Machine-learning estimates, not calculations

Calculations on Al on Mg's site next to Zn on Mg's site in rock-salt MgO with ML-HSE06 yield a binding energy associated with Al_Mg(+1) + Zn_Mg(0) → Al_Mg–Zn_Mg(+1) of 0.07 eV.
With ML-predicted HSE06, we obtain for Ta substituting for Al in the first coordination shell of O on the Al sublattice in α-Al2O3 (space group R-3c) a binding energy of the pair in charge state +2 of 1.17 eV.
Calculations on the Ag_C-Mn_i complex in 3C-SiC with ML-predicted HSE06 yield a binding energy when E_F lies at the valence band's top of 0.72 eV.
With ML-HSE06, we obtain for the N_O-K_i complex in HfO2 (space group Pca21) (remark: shallow levels aren't counted) a +6/+4 thermodynamic level below the CBM of 5.14 eV.
With ML-r2SCAN, we obtain for mobile interstitial K [+1] in ZrO2 (tetragonal) a kinetic barrier to long-range diffusion of 1.62 eV.
Calculations on Se substituting for Zn adjacent to W at a site normally held by Zn in zinc-blende ZnSe (space group F-43m) with ML-predicted HSE06 (remark: shallow levels aren't counted) yield an energy of the +2/+1 transition above the valence band top of 1.04 eV.
Calculations on interstitial chromium diffusion in BeO (space group P63mc) (wurtzite, charge +3) with ML-estimated HSE06 yield a hopping barrier for long-range diffusion of 2.22 eV.
Calculations on a complex of I in place of one S atom and a Mo vacancy in 2H-MoS2 with surrogate HSE06 yield an energy lowering upon pairing, I_S(+1) + v_Mo(-2) → I_S–v_Mo(-1) of 1.81 eV.